Values estimated by a neural network.

[ML-r2SCAN+U] LaCe2UO8 [#47]: m_e* = 9 m_e
[ML-HSE06 with spin–orbit coupling] In0.5Ga0.5P/GaAs0.9375Sb0.0625 on GaAs(110) (remark: this method failed a lab check): VBM of In0.5Ga0.5P relative to GaAs0.9375Sb0.0625 = -0.6 eV
[ML-HSE06 hybrid DFT] CsNi2F6 [#148]: estimated band gap E_g = 1.1 eV
[ML-r2SCAN+rVV10] YInAg2Te4 [#3]: K_0 = 42 GPa
[ML-HSE06 hybrid DFT] Hf3ZrO8 [P3221], Ta on Hf's site (remark: further charges may be stable): (0/-1) defect level above the top of the valence band = 5.0 eV
[ML-r2SCAN, from the Fermi surface] ordered La2In2.5Al0.5 [#83]: average unscreened plasma frequency = 2.9 eV
[ML-r2SCAN+rVV10] non-crystalline 29.9Nb2O5–54.5ZrO2–15.6TiO2 (mol%) (remark: a learned potential made the glass): Young's modulus (Y) = 103 GPa
[ML-r2SCAN with hybrid band edges] interface between a-Ta0.7La0.3O1.89N0.21 and GaN (remark: a learned potential made the glass; this method failed a lab check): CBM of Ta0.7La0.3O1.89N0.21 relative to GaN = 1.3 eV
[ML-r2SCAN and HSE06] Li3YPtS5 [#196]: ε_inf = 6.2
[ML-r2SCAN meta-GGA] AsGe2 [Cmcm]: average linear thermal expansivity at room temperature = 10 10⁻⁶/K
[ML-r2SCAN meta-GGA] ScRh3Ga2 [#191], neutral Sc vacancy, Sc-rich: defect formation energy = 3.6 eV
[ML-r2SCAN+rVV10] Pt(001) in contact with TiAl-terminated Ti3AlC(001) (remark: this method failed a lab check): ideal work of separation = 5.3 J/m2
[ML-r2SCAN+rVV10] P-4m2 InGaP2(112) [zincblende (110)] on P2/c GdTaO4(001) (remark: this method failed a lab check): ideal work of separation = 0.7 J/m2
[ML-r2SCAN+rVV10] Co(0001) on WB(112) (α-MoB structure) (remark: this method failed a lab check): ideal work of separation = 4.4 J/m2
[ML-r2SCAN with HSE06's shift] non-crystalline 68.3SiO2–12.8Li2O–9.1P2O5–9.8MgO (mol%) (remark: a learned potential made the glass; this method failed a lab check): estimated Tauc bandgap E_g = 7.1 eV
[ML-r2SCAN meta-GGA] crystalline MoTaN2 on amorphous ZrO2 with 2 O/nm² between them (remark: a learned potential made the glass): work per unit area to separate the interface without relaxation = 3.7 J/m2